# Predictions of a model fitted to DFT for possibly hypothetical materials

formula; method; remark; work of separation [J/m²]
monoclinic Ag₂SiS₃(001) deposited on trigonal SrMg₂As₂(101̄1); ML-r2SCAN+rVV10; this method failed a lab check; 0.75
anti-ThCr2Si2-type Gd₂BiO₂(101) deposited on cubic ZnSe(110); ML-r2SCAN+rVV10; this method failed a lab check; 0.79
L12 Ni₃Si(100) deposited on orthorhombic MoP₂(010); ML-r2SCAN+rVV10; this method failed a lab check; 3.59
Fm-3m CeO2(111) on Pnnm In4Te3(010); ML-r2SCAN+rVV10; this method failed a lab check; 0.32
I41/a CaWO4(001) on P-3m1 Nd2O3(0001), fit 2; ML-r2SCAN+rVV10; this method failed a lab check; 1.33
R-3m NaTmS2(0001) on P3121 GaAsO4(0001), fit 3; ML-r2SCAN+rVV10; this method failed a lab check; 1.12
rhombohedral Sr₂NI(101̄1) deposited on cubic GaAs(110); ML-r2SCAN+rVV10; this method failed a lab check; 0.34
orthorhombic CaTiO₃(010) deposited on TaN(101̄0) [P6̄2m]; ML-r2SCAN+rVV10; this method failed a lab check; 3.02
cubic ZrIr₃(110) deposited on orthorhombic BaNb₂O₆(021); ML-r2SCAN+rVV10; this method failed a lab check; 1.56
I-4 ZnGa2S4(100) on I-42d CdSnP2(110), fit 2; ML-r2SCAN+rVV10; this method failed a lab check; 0.73
TaTe(101̄0) [P6₃/mmc] deposited on hexagonal Ru(0001); ML-r2SCAN+rVV10; this method failed a lab check; 2.23
perovskite LaLuO₃(100) deposited on tetragonal BaTiO₃(110), coincidence cell 3; ML-r2SCAN+rVV10; this method failed a lab check; 2.74
δ-Ni₂Si(101) deposited on c-BN(100); ML-r2SCAN+rVV10; this method failed a lab check; 2.94
TaN(112̄0) [P6̄2m] deposited on cubic PtAl(100); ML-r2SCAN+rVV10; this method failed a lab check; 1.95
fluorite-type PrH₂(111) deposited on hexagonal Pt₂B(0001), coincidence cell 3; ML-r2SCAN+rVV10; this method failed a lab check; 2.84
orthorhombic Ag₂GeO₃(010) deposited on cubic Ag₂O(110); ML-r2SCAN+rVV10; this method failed a lab check; 1.54
I4/mmm In(101) on Pnma Bi2S3(100); ML-r2SCAN+rVV10; this method failed a lab check; 0.42
cubic GaSb(110) deposited on monoclinic Nb₂O₅(100); ML-r2SCAN+rVV10; this method failed a lab check; 0.36
orthorhombic SrSi₆N₈(010) deposited on rhombohedral B(011̄2); ML-r2SCAN+rVV10; this method failed a lab check; 3.25
TiO₂(101) [I4₁/amd] deposited on monoclinic TaON(100); ML-r2SCAN+rVV10; this method failed a lab check; 1.38
P21/m TiS3(001) on Fm-3m PbS(110); ML-r2SCAN+rVV10; this method failed a lab check; 0.34
hexagonal MnAs(101̄0) deposited on tetragonal Ba₂ZrO₄(001); ML-r2SCAN+rVV10; this method failed a lab check; 0.53
orthorhombic MgB₇(011) deposited on orthorhombic La₃TaO₇(110); ML-r2SCAN+rVV10; this method failed a lab check; 1.77
SiO₂(100) [P4₁2₁2] deposited on tetragonal CuGaS₂(110); ML-r2SCAN+rVV10; this method failed a lab check; 1.69